Neural-network predictions for known or invented materials.

hexagonal sodium thallium molybdenum oxide (NaTl3Mo2O8) (P6_3mc, hexagonal) by ML-DFT-HSE06 → sub-bandgap reflectance 0.102